Machine-learning estimates, not calculations

## CaF2 in Fm-3m, Mo migration by the interstitial mechanism, fluorite-type, charge +2
surrogate r2SCAN results
migration barrier: 2 eV